HfTi$_2$O$_6$ (Pbcn, orthorhombic), hafnium monovacancy ($\mathrm{V_{Hf}}$) by ML-r2SCAN with HSE06 band edges (remark: further charges may be stable) → transition level above valence band (0/-1) 1.48 eV
CdFe$_2$Te$_4$ (P2$_1$, monoclinic), tellurium monovacancy ($\mathrm{V_{Te}}$) by ML-DD-RSH-CAM (remark: further charges may be stable) → transition level above valence band (0/-1) 1.17 eV